Surrogate-model predictions

* bulk 2H-WSe2, single P atom replacing Se adjacent to an interstitial Li atom: ML-estimated HSE06 binding energy (positive if they attract) (between neutral defects) 1.87 eV
* fluorite CaF2, nearest-neighbour configuration of As on the F sublattice and a single Mo atom replacing Ca: surrogate HSE06 binding energy associated with As_F(-1) + Mo_Ca(+1) → As_F–Mo_Ca(0) 3.06 eV
* α-quartz SiO2 in P3221, boron at a silicon site paired with an extra, interstitial nitrogen atom: ML-estimated HSE06 binding energy (positive if they attract) (between neutral defects) 3.47 eV
* 4H-silicon carbide, complex formed by Zn substituting for C and a vanadium interstitial: ML-HSE06 hybrid DFT binding energy (positive if they attract) (Zn_C(-1) + vanadium_i(+2) → Zn_C–vanadium_i(+1)) 2.89 eV
* diamond cubic Si in Fd-3m, Cl_Si-Na_i complex: ML-HSE06 binding energy (positive if they attract) (Cl_Si(0) + Na_i(+1) + e⁻ → Cl_Si–Na_i(0)) 1.02 eV
* baddeleyite (ZrO2), single Ni atom replacing Zr immediately neighbouring Mn at a site normally held by Zr: ML-estimated HSE06 binding energy (positive if they attract) (between neutral defects) 0.37 eV
* zinc-blende ZnSe, single Se vacancy immediately neighbouring a single S atom replacing Se: ML-estimated HSE06 charge-neutral pair binding energy 0.15 eV
* hexagonal BN, nearest-neighbor pair of Ga replacing a B atom and C in place of one B atom: ML-estimated HSE06 E_B (neutral) 0.33 eV
* rutile TiO2, interstitial Cr and the Hf-on-Ti substitution side by side: ML-estimated HSE06 association energy for Hf_Ti(0) + Cr_i(+1) → Hf_Ti–Cr_i(+1) 0.02 eV
* Hf0.5Zr0.5O2 in hafnia's polar orthorhombic form, with Hf and Zr in alternate (001) planes, Y_Zr substitutional defect next to Ag substituting for Zr: ML-estimated HSE06 binding energy of the complex formed via Ag_Zr(0) + Y_Zr(0) → Ag_Zr–Y_Zr(0) 0.77 eV
* bixbyite In2O3, As on O's site next to Si on In's site: ML-predicted HSE06 binding energy of the +2 complex 1.13 eV
* wurtzite GaN in P63mc, F on N's site next to Zr on Ga's site: surrogate HSE06 binding energy of the +1 complex 0.56 eV
* alpha-SnO, first-neighbour pair formed by Cu substituting for Sn and the O interstitial: ML-HSE06 binding energy at E_F = mid-gap 0.46 eV
* C in Fd-3m, one Zn atom in place of a host C atom immediately neighbouring an extra C atom between lattice sites: ML-estimated HSE06 charge-neutral pair binding energy 4.73 eV
* cubic ZnTe, P_Te substitutional defect as a nearest neighbour of La at a site normally held by Zn: surrogate HSE06 binding energy with the Fermi level at mid-gap 0.64 eV
* β-Ga2O3, Ta occupying one Ga site and interstitial F side by side: ML-estimated HSE06 binding energy (Fermi level at the host's own trapped hole's level) -0.09 eV
* InGaZnO4 in P2/m, complex of one Zn atom in place of a host Ga atom and Be at a site normally held by Ga at nearest-neighbour separation, an ordered alloy: ML-HSE06 complex binding energy for total charge -2 -0.34 eV
* zinc-blende InP, Be-on-In substitution immediately neighbouring the W_In substitutional defect: ML-estimated HSE06 pair binding energy (Be_In(-1) + W_In(+1) → Be_In–W_In(0)) 0.29 eV
* zinc-blende GaAs in F-43m, As on Ga's site next to interstitial Cl: ML-predicted HSE06 binding energy (Fermi level at the valence band's top) -0.14 eV
* α-quartz GeO2, Mn_Ge-N_O complex: surrogate HSE06 complex binding energy with E_F at the conduction band's bottom -0.98 eV
* α-Al2O3, 1NN complex of S substituting for O with Ga on the Al sublattice: estimated HSE06 binding energy (positive if they attract) (Ga_Al(-2) + S_O(0) → Ga_Al–S_O(-2)) 0.79 eV
* tetragonal SrTiO3, Se in place of one O atom beside Hf replacing a Sr atom: ML-predicted HSE06 pair binding energy (Hf_Sr(0) + Se_O(0) → Hf_Sr–Se_O(0)) 0.32 eV
* monoclinic HfO2 in P21/c, complex of As replacing an O atom and a V_O vacancy: ML-HSE06 binding energy (positive if they attract) (between neutral defects) 2.88 eV
* cubic BAs in F-43m, Hf substituting for B paired with Na at a B site: ML-estimated HSE06 binding energy at E_F = the conduction band's bottom 0.97 eV
* hafnon (HfSiO4), C on Hf's site next to Ta on Si's site: ML-HSE06 reaction energy gain for C_Hf(0) + Ta_Si(+1) → C_Hf–Ta_Si(+1) 1.17 eV
* 2H-MoS2 in P63/mmc, As_Mo substitutional defect and Y occupying one Mo site side by side: ML-predicted HSE06 Fermi-level-dependent binding energy at mid-gap 0.22 eV
* zinc-blende GaP, F on P's site next to O on P's site: estimated HSE06 neutral binding energy 0.94 eV
* diamond-cubic Ge in Fd-3m, hydrogen atom at an interstitial site beside an iron atom at an interstitial site: ML-HSE06 binding energy (positive if they attract) (Fe_i(+1) + H_i(-1) → Fe_i–H_i(0)) 1.2 eV
* rutile SnO2, As on Sn's site next to Li on Sn's site: estimated HSE06 pair binding energy at total charge 0 1.11 eV
* wurtzite BeO in P63mc, As on Be's site next to Li on Be's site: ML-estimated HSE06 binding energy (positive if they attract) (As_Be(+1) + Li_Be(-1) → As_Be–Li_Be(0)) 0.75 eV
* zinc-blende GaSb, Cl occupying one Sb site as a nearest neighbour of the W_Ga substitutional defect: surrogate HSE06 binding energy (positive if they attract) (Fermi level at mid-gap) 0.8 eV
* aluminium nitride, vanadium interstitial defect paired with a Si-for-Al substitution: estimated HSE06 pairing energy (Si_Al⁺ + vanadium_i⁻ + e⁻ -> (Si_Al-vanadium_i)⁻, energy cost of separating the pair) 1.69 eV